Estimates, from a fitted model

For each compound: ML-estimated band gap energy [eV]; ML-estimated Debye temperature [K]; ML-estimated enthalpy of formation [eV per atom]
NaGaSnS4, 2.8 210 -0.9
KBeSbO4, 4.0 400 -2.2
Cu2Sb11O30, 2.8 490 -1.5
Li3WFO4, 5.2 400 -2.6
Li2Ca2ZnSe2O2 (#139), 3.5 360 -2.1
Bi4Ge0.7Si2.3O12 (#220), 4.2 360 -2.1
Ba2TmGaTe5, 1.1 170 -1.4
SnSe1.4S0.6, 1.4 190 -0.46